Estimates for ideal, clean interfaces

I4/mcm Mo2B(001) on Pnma SrRuO3(010)
functional: ML-r2SCAN+rVV10
work per unit area to separate the interface into two free surfaces: 5.6 J/m²

LiPd(10-11) (P-6m2)/MgCN₂(11-20) (R-3m) junction
functional: ML-r2SCAN+rVV10
remark: this method failed a lab check: work of separation
work per unit area to separate the interface into two free surfaces: 0.9 J/m²

ScAlN₂(010) (Pmc2₁) [wurtzite (10-10)]/GaPO₄(10-12) (P3₁21) junction
functional: ML-r2SCAN+rVV10
work per unit area to separate the interface into two free surfaces: 2.3 J/m²

Pm-3m VIr3(111) on Pm-3m TaIr3(111)
functional: ML-r2SCAN+rVV10
work per unit area to separate the interface into two free surfaces: 6.5 J/m²

BaMoO₃(100) (Pm-3m)/K₂Te(110) (Fm-3m) junction
functional: ML-r2SCAN+rVV10
remark: this method failed a lab check: work of separation
work per unit area to separate the interface into two free surfaces: 0.7 J/m²

W(100) (Im-3m)/V₃S(100) (I-42m) junction
functional: ML-r2SCAN+rVV10
work per unit area to separate the interface into two free surfaces: 5.3 J/m²

PdCoO₂(0001) (R-3m)/PbSe(111) (Fm-3m) junction
functional: ML-r2SCAN+rVV10
remark: this method failed a lab check: work of separation
work per unit area to separate the interface into two free surfaces: 2.2 J/m²

HgIn(01-12) (R-3m)/LiBr(100) (Fm-3m) junction
functional: ML-r2SCAN+rVV10
remark: this method failed a lab check: work of separation
work per unit area to separate the interface into two free surfaces: 0.3 J/m²